Machine-learning estimates, not calculations

P4/mmm BaNb7O9(001) on Fd-3m Fe3O4(100) | surrogate r²SCAN+rVV10 | work of separation 2.02 J/m²
Ni₃N(112̄1) on top of CaF₂(111) | surrogate r²SCAN+rVV10 (remark: this method failed a lab check: work of separation) | work of separation 0.54 J/m²
P63/mmc C(0001) on Fd-3m LuIr2(111) | surrogate r²SCAN+rVV10 | work of separation 1 J/m²
TiRu(110) on top of OsAl₂(001) | surrogate r²SCAN+rVV10 (remark: this method failed a lab check: work of separation) | work of separation 3.87 J/m²
ErSb(100) on top of HgIn(101̄4) | surrogate r²SCAN+rVV10 | work of separation 1.03 J/m²
I4/mmm MoSi2(001) on Pm-3m TaIr3(100) | surrogate r²SCAN+rVV10 | work of separation 5.33 J/m²
Nb₄O₅(101) on top of body-centered cubic W(110) | surrogate r²SCAN+rVV10 | work of separation 3.15 J/m²
Ni₃Si(110) on top of tetragonal BaTiO₃(110) | surrogate r²SCAN+rVV10 (remark: this method failed a lab check: work of separation) | work of separation 1.56 J/m²